A fitted model's guesses for real and hypothetical materials (not simulated directly)

[ML-DFT (r2SCAN)] Ta3VO10 (space group C2/c): E_form = -2.95 eV atom⁻¹
[ML-r²SCAN+rVV10] TlCeMgSe3 (space group Cmcm): E_form = -1.51 eV atom⁻¹